# ML estimates for possibly hypothetical materials (not first-principles results)

When a (100)-oriented surface of SnRh2ZnO6 (C2/m) is calculated with ML-r2SCAN+rVV10, the surface energy σ is 0.68 J m-2.